Approximate values: calculated results with some random noise added.

In the case of a film of CaI2(0001) (P-3m1) on LaNbO4(010) (C2/c), the work of separation from approximate r²SCAN+rVV10 is about 0.32 J/m².
For reference, the approximate r2SCAN meta-GGA migration barrier (in all three dimensions) for germanium diffusing interstitially in Y2O3 (Ia-3, bixbyite, 4+ charge state) is 1.8 eV.
The short answer is that the approximate r²SCAN (VASP, relaxed, k points: 4) shift of the electron barrier for the P-on-Ge substitutional defect in the amorphous Ti0.33(Si,Ge)0.67 overlayer on Si0.5Ge0.5 (contact sample 3, site 5, neighbouring atoms: 3 Ti and 2 Si) is 0.1 eV.
In this work, the segregation energy (from the interior of Si0.75Ge0.25) for the Si/Si0.75Ge0.25(001) heterostructure with N replacing an interfacial Ge or Si atom (1.66×10¹⁴ atoms/cm²) (remark: another sort of site lies lower; the alloy is an ordered stand-in; a nearly equal site gives another shift) at the approximate r2SCAN meta-GGA level is about -0.03 eV.
With approximate HSE06 + SOC, the hole barrier from the first layer into the second for a ZnSeTe (93.75% Te)/GaSb heterostructure, (110) orientation, at the in-plane lattice constant of GaSb is about -0.75 eV.
Note on a complex of oxygen at the nitrogen position and oxygen at the nitrogen position in h-BN (remark: the host may rearrange around O_N–O_N(-2)): transition level above valence band (-1/-2) with approximate r2SCAN meta-GGA is 5.02 eV.
As for S in place of Ge or Si at the interface of Si0.5Ge0.5 on Si(111) (1.95×10¹⁴ per cm²) (remark: the alloy is an ordered stand-in), the energy relative to the main interface site (in place of Si, in the first atomic layer of Si) with approximate r2SCAN meta-GGA comes out at 0.13 eV.
Method: approximate r2SCAN meta-GGA; property: metastable transition level above valence band (+5/+4); structure: a complex of barium at the hafnium position and carbon at the oxygen position in baddeleyite-type HfO2 (remark: the host may rearrange around Ba_Hf–C_O(+4); Ba_Hf–C_O(+4) may not be converged); value: -0.57 eV.
Q: What is the approximate r²SCAN+rVV10 unrelaxed work of separation for Sn(101)/ML ZrS2? A: about 0.74 J/m².
Approximate HSE06 hybrid DFT partition energy (inside In0.5Al0.5P less inside In0.5Ga0.5P) for B substituting for Al, Ga or In at the In0.5Al0.5P/In0.5Ga0.5P(001) interface (1.55×10¹⁴ atoms/cm²): about 0.05 eV.
If you need the work of separation for I4/mmm Ba4As2O(001) on Fm-3m MgSe(100), approximate r²SCAN+rVV10 gives 0.08 J/m².
For reference, the approximate PBE0 metastable transition level above valence band (+4/+3) for a complex of beryllium at the aluminum position and carbon at the nitrogen position in AlN (remark: Be_Al–C_N(+4) may not be converged) is about 1.75 eV.
The entry for Mg replacing Al or Ga at the interface of AlN grown on GaN(0001) (2.85×10¹⁴ atoms/cm²) records the approximate HSE06 hybrid DFT partition energy (inside AlN less inside GaN) as 0.21 eV.
According to approximate PBE0, the transition level above valence band (+2/0) for the oxygen self-interstitial in ordered Hf0.5Zr0.5O2 (Pc, alloy in an ordered configuration) (remark: the host may rearrange around O_i(+2)) equals 1.28 eV.
Our approximate HSE06 hybrid DFT estimate of the migration barrier (along [0 0 1]) for oxygen-vacancy-assisted migration of oxygen-site sulfur in HfO2 (Pca2_1, polar orthorhombic, 2+ charge state) is 1.29 eV.
In the case of the ruthenium (10-13) grain boundary containing interstitial carbon (site 1) and interstitial oxygen (site 2), the segregation energy per defect from approximate LDA (VASP, on a learned potential's structure, mesh ang: 32) is -1.0 eV.
The approximate HSE06 hybrid DFT binding energy (positive if they attract) (Fermi level at mid-gap) for F on O's site next to a vacancy of O in α-SnO (P4/nmm) is about 0.1 eV.
